Crystal & Symmetry & Method & Remark & Result \\
\hline
In0.125Al0.375Ga0.5As0.125Sb0.875/In0.25Al0.75As0.25Sb0.75 on GaSb(001) & - & ML-HSE06+SOC & this method failed a lab check & valence band lineup (In₀.₁₂₅Al₀.₃₇₅Ga₀.₅As₀.₁₂₅Sb₀.₈₇₅ measured from In₀.₂₅Al₀.₇₅As₀.₂₅Sb₀.₇₅) 0.23 eV \\
W₄Se₆SO & P1̄ & ML-r²SCAN+rVV10 & - & αV/3 at 300 K 7.2 ppm/K \\